- tetragonal MoO$_2$(100) on AlGaN$_2$(100) [wurtzite (11-20)]: ML-r2SCAN+rVV10 with HSE06 band edges (remark: this method failed a lab check) Schottky barrier Φ$_n$ 2.24 eV
- P6322 Ni3N(10-11) on R-3m Bi2Se3(0001): ML-r2SCAN+rVV10 with HSE06 band edges (remark: this method failed a lab check) Schottky barrier Φ$_n$ -0.59 eV
- Im-3m K(100) on I4/mmm Ba2SnO4(001): ML-r2SCAN+rVV10 with HSE06 band edges (remark: this method failed a lab check) Schottky barrier Φ$_n$ 0.71 eV
- Ag(111) on Bi$_{12}$SiO$_{20}$(110): ML-r2SCAN+rVV10 with HSE06 band edges (remark: this method failed a lab check) Schottky barrier Φ$_n$ 1.09 eV
- β-W(100) on AlN(11$\bar{2}$0): ML-r2SCAN+rVV10 with HSE06 band edges (remark: this method failed a lab check) Schottky barrier Φ$_n$ 2.54 eV
- TiW(111) [bcc (111)] on ZnSe$_2$(100): ML-r2SCAN+rVV10 with HSE06 band edges (remark: this method failed a lab check) Schottky barrier Φ$_n$ 1.02 eV
- Nb$_5$Si$_3$(100) on NaInS$_2$(10$\bar{1}$4): ML-r2SCAN+rVV10 with HSE06 band edges (remark: this method failed a lab check) Schottky barrier Φ$_n$ 0.34 eV
- TaGe$_2$(10$\bar{1}$1) on Bi$_2$TeO$_6$(010): ML-r2SCAN+rVV10 with HSE06 band edges (remark: this method failed a lab check) Schottky barrier Φ$_n$ 0.34 eV
- NbSe$_3$(001) on Cu$_2$HgSiTe$_4$(110), lattice match 3: ML-r2SCAN+rVV10 with HSE06 band edges (remark: this method failed a lab check) Schottky barrier Φ$_n$ 0.41 eV
- ZrSi$_2$(001) on BaSe(100): ML-r2SCAN+rVV10 with HSE06 band edges (remark: this method failed a lab check) Schottky barrier Φ$_n$ 0.92 eV
- Cu$_2$SnTe$_3$(010) on SiO$_2$(110) (I$\bar{4}$2d): ML-r2SCAN+rVV10 with HSE06 band edges (remark: this method failed a lab check) Schottky barrier Φ$_n$ 3.35 eV
- Nb$_2$AlC(0001) on SrAs(10$\bar{1}$0): ML-r2SCAN+rVV10 with HSE06 band edges (remark: this method failed a lab check) Schottky barrier Φ$_n$ -0.11 eV
- YB$_6$(111) on Sr$_2$NI(0001): ML-r2SCAN+rVV10 with HSE06 band edges (remark: this method failed a lab check) Schottky barrier Φ$_n$ 0.70 eV
- Fm-3m TbAs(100) on Fm-3m GeTe(100): ML-r2SCAN+rVV10 with HSE06 band edges (remark: this method failed a lab check; 4f levels left out) Schottky barrier Φ$_n$ 0.43 eV
- AuZn(100) on As$_2$S$_3$(010): ML-r2SCAN+rVV10 with HSE06 band edges (remark: this method failed a lab check) Schottky barrier Φ$_n$ 1.22 eV
- Imm2 Cu2GeTe3(121) on Pbam Ca2SnO4(010): ML-r2SCAN+rVV10 with HSE06 band edges (remark: this method failed a lab check) Schottky barrier Φ$_n$ 1.25 eV